Machine-learning estimates, not calculations

polar orthorhombic hafnium oxide (Pca2_1, no. 29), rhenium-for-hafnium substitution neighboring a tungsten-for-hafnium substitution; estimated hybrid DFT (HSE06); association energy for Re_Hf[1+] + W_Hf[1+] -> (Re_Hf-W_Hf)[2+] (energy released on pairing) 0.07 eV
c-indium oxide, manganese-for-indium substitution neighboring a nitrogen-for-oxygen substitution; ML-hybrid DFT (HSE06); association energy for Mn_In[1+] + N_O[3+] -> (Mn_In-N_O)[4+] (energy released on pairing) 0.12 eV
3C-SiC (F-43m), Sn on Si's site next to interstitial Be; ML-estimated hybrid DFT (HSE06); association energy for Fermi energy at mid-gap (energy released on pairing) 0.21 eV
diamond cubic silicon, cadmium at a substitutional site neighboring selenium at a substitutional site; ML-predicted hybrid DFT (HSE06); association energy for Fermi energy at mid-gap (energy released on pairing) 2.31 eV
β-Ga2O3 (C2/m), interstitial H next to interstitial N; ML-estimated hybrid DFT (HSE06); association energy for Fermi level at the host's own trapped hole's level (energy released on pairing) -0.53 eV
zinc blende gallium arsenide, barium-for-gallium substitution neighboring an oxygen-for-arsenic substitution; ML-predicted hybrid DFT (HSE06); association energy for Ba_Ga[1−] + O_As[1+] -> (Ba_Ga-O_As)[0] (energy released on pairing) 1.84 eV
wurtzite gallium nitride, sodium-for-gallium substitution neighboring a silicon-for-gallium substitution; surrogate hybrid DFT (HSE06); association energy for neutral pair from neutral constituents (energy released on pairing) 3.44 eV
wurtzite AlN (P63mc), Y on Al's site next to interstitial Mn; ML-estimated hybrid DFT (HSE06); association energy for Y_Al[0] + Mn_i[3+] -> (Y_Al-Mn_i)[3+] (energy released on pairing) 0.32 eV